At room temperature the ML-estimated band gap of scandium niobium palladium antimonide (Sc₀.₈₅Nb₀.₁₅PdSb) is approximately 0.46 eV. At room temperature the ML-estimated band gap of Cu₃Sb₀.₉₇Sn₀.₀₃S₄ is approximately 1.3 eV. At room temperature the ML-estimated band gap of Cs2PtBr0.1I5.9 is approximately 1.4 eV. At room temperature the ML-estimated band gap of BaMgSc3InS8 is approximately 2.8 eV. At room temperature the ML-estimated band gap of La₂SnSiS₆ is approximately 2.3 eV. At room temperature the ML-estimated band gap of Rb₃TlMo₃S₃O₁₇ is approximately 3.1 eV. At room temperature the ML-estimated band gap of TbPO₃ is approximately 5.8 eV. At room temperature the ML-estimated band gap of Ga3AsP2 is approximately 2.1 eV. At room temperature the ML-estimated band gap of Ba₅Cl₁₃N is approximately 2.1 eV. At room temperature the ML-estimated band gap of tetragonal calcium sodium oxide (Ca₂NaO₄) [I4₁/a] is approximately 3.9 eV. At room temperature the ML-estimated band gap of EuCdIO₂ is approximately 2.9 eV. At room temperature the ML-estimated band gap of BeNa2GeS4 [I-4] is approximately 3.4 eV.